Q: What does ML-r²SCAN with HSE06 band edges give for an arsenic vacancy in barium copper arsenide BaCuAs in P6$_{3}$/mmc (remark: further charges may be stable)?
A: The transition level above valence band (+1/0) is 0.43 eV.